# ML estimates (not first-principles results)

The (11-1) surface of Ti50Zn2Ga25Os3 (P2/m) was studied in ML-r2SCAN meta-GGA, where its surface formation energy equals 2.01 J m⁻².
trigonal Ir2PdSb6 (P-31m) was studied in ML-r2SCAN meta-GGA, where its incompressibility equals 115 GPa.
Within ML-r2SCAN meta-GGA, hexagonal Hf3NiPt2GaMg2 (P6/mmm) is found to have an intraband plasma frequency of 3.63 eV.
Within ML-r2SCAN meta-GGA, tetragonal Hf3Nb10Mo18O5 (P4) is found to have an incompressibility of 240 GPa.